Values estimated by a neural network for known or invented materials (not first-principles results)

rhombohedral intermetallic ZrGaRu6 [R32] | ML-r²SCAN (remark: probably metallic, and in good metals electrons carry most of the heat) | theoretical minimum κL: 1.0 W m⁻¹ K⁻¹